# Machine-learning estimates for materials that may not exist

amorphous Fe48B35Nb11Ti6
functional: ML-DFT-r2SCAN
remark: a learned potential made the glass
ρ: 6.96 g cm⁻³

Fe–Si–B glass (58 at.% Fe, 20 at.% Si and 22 at.% B)
functional: ML-DFT-r2SCAN
remark: a learned potential made the glass
ρ: 6.50 g cm⁻³

amorphous Al58Ni27Hf15 oxide
functional: ML-r²SCAN+rVV10
remark: a learned potential made the glass
ρ: 5.04 g cm⁻³

Bi0.55Nb0.45Ox glass
functional: ML-r²SCAN+rVV10
remark: a learned potential made the glass
ρ: 6.77 g cm⁻³

Zn0.67In0.21Bi0.12Ox glass
functional: ML-r²SCAN+rVV10
remark: a learned potential made the glass
ρ: 6.43 g cm⁻³

amorphous Ti74Al26
functional: ML-DFT-r2SCAN
remark: a learned potential made the glass
ρ: 4.15 g cm⁻³

amorphous Si20S15Ge65
functional: ML-r²SCAN+rVV10
remark: a learned potential made the glass
ρ: 4.31 g cm⁻³

Si-B-O-N glass (cation ratio Si:B = 73:27, N/(N+O) = 0.11)
functional: ML-r²SCAN+rVV10
remark: a learned potential made the glass
ρ: 2.17 g cm⁻³